Estimated by a model fitted to DFT

Calculations on the In_{Si}-F_{Si} associate in c-Si with ML-hybrid DFT (HSE06) yield a binding energy (positive if they attract) (F_Si(+2) + In_Si(-1) → F_Si–In_Si(+1)) of 2.23 eV. With ML-hybrid DFT (HSE06), we obtain for the Ti_{Hf}-B_{Hf} associate in monoclinic HfO₂ [P2₁/c, #14] a binding energy (positive if they attract) (Fermi level at the conduction band's bottom) of -0.5 eV. Calculations on Al on Si's site next to Se on C's site in 4H-SiC [P63mc] with estimated hybrid DFT (HSE06) yield a binding energy (positive if they attract) (Fermi level at the conduction band's bottom) of 0.49 eV. Calculations on O on Al's site next to interstitial Cu in α-Al2O3 [R-3c] with ML-hybrid DFT (HSE06) (remark: shallow levels aren't counted) yield a transition level above valence band (+1/0) of 3.21 eV. Calculations on the Fᵢ-N_{B} associate in h-BN with ML-hybrid DFT (HSE06) yield a binding energy (positive if they attract) (N_B(+1) + F_i(0) → N_B–F_i(+1)) of 4.09 eV. Calculations on the Ta_{Al}-Nb_{Al} associate in wurtzite AlN with ML-predicted hybrid DFT (HSE06) (remark: shallow levels aren't counted) yield a transition level above valence band (0/-1) of 5.01 eV. Calculations on interstitial N next to interstitial Ni in β-Ga2O3 [C2/m] with ML-predicted hybrid DFT (HSE06) (remark: shallow levels aren't counted) yield a transition level above valence band (+3/+2) of 1.47 eV. Calculations on Crᵢ diffusion in monoclinic ZrO₂ (q = +2) with ML-estimated hybrid DFT (HSE06) yield a migration barrier of 2.59 eV. With ML-hybrid DFT (HSE06), we obtain for N migration by the interstitial mechanism in Y2O3 [Ia-3] (bixbyite, charge -1) a migration barrier of 1.56 eV. Calculations on the Cuᵢ-Cd_{Ga} associate in α-GaN with ML-predicted hybrid DFT (HSE06) (remark: shallow levels aren't counted) yield a transition level above valence band (+1/0) of 1.15 eV. With estimated DFT (r2SCAN), we obtain for P migration by the interstitial mechanism in Ge [Fd-3m] (diamond-cubic, charge -1) a migration barrier of 0.62 eV. Calculations on the Naᵢ-Crᵢ associate in α-quartz SiO₂ [P3₂21, #154] with ML-hybrid DFT (HSE06) (remark: shallow levels aren't counted) yield a transition level above valence band (0/-1) of 7.03 eV.